Surrogate-model predictions

Calculations on Pbcn Rh2S3(100) covered by Pnnm CuSe2(101) with ML-r²SCAN+rVV10 (remark: this method failed a lab check: work of separation) yield a work of separation of 1.3 J/m2.

With ML-r²SCAN+rVV10, we obtain for I-4 Ni3P(110) covered by Fm-3m Co2MnSn(111) a work of separation of 3.8 J/m2.

Calculations on Pnma GeSe(100) covered by R-3m Bi(01-12) with ML-r²SCAN+rVV10 (remark: this method failed a lab check: work of separation) yield a work of separation of 0.4 J/m2.

Calculations on I4/mcm KInTe2(100) covered by P-3m1 Li2CeP2(0001) with ML-r²SCAN+rVV10 yield a work of separation of 0.3 J/m2.

Calculations on C2/m Ga2O3(100) covered by P-62m TaN(11-20) with ML-r²SCAN+rVV10 (remark: this method failed a lab check: work of separation) yield a work of separation of 1.4 J/m2.

Calculations on I-43d Cu15Si4(110) covered by P6_222 TaGe2(10-10) with ML-r²SCAN+rVV10 yield a work of separation of 3.2 J/m2.

With ML-r²SCAN+rVV10, we obtain for the Fe(110)/LiTaO3(11−20) (lithium niobate structure) interface (remark: this method failed a lab check: a work of adhesion's change between two substrates) a work of separation of 1.8 J/m2.

Calculations on R-3c AlF3(0001) covered by P6_3/mmc Ti3Al(0001) with ML-r²SCAN+rVV10 (remark: this method failed a lab check: work of separation) yield a work of separation of 1.7 J/m2.

Calculations on P4/nmm ThOS(001) covered by P-3m1 Sc2C(01-11) with ML-r²SCAN+rVV10 (remark: this method failed a lab check: work of separation) yield a work of separation of 1.2 J/m2.

With ML-r²SCAN+rVV10, we obtain for I-42m Cu2ZnGeSe4(001) covered by P6_3/mmc PdTe(10-10) (remark: this method failed a lab check: work of separation) a work of separation of 0.5 J/m2.

Calculations on P6_3/m Nb3S4(10-10) covered by P6_3/mmc Mg(10-10) with ML-r²SCAN+rVV10 yield a work of separation of 1.3 J/m2.

Calculations on Pm-3m Ni3Si(100) on Fm-3m Rb2SnCl6(110) with ML-r²SCAN+rVV10 (remark: this method failed a lab check: work of separation) yield a work of separation of 1.2 J/m2.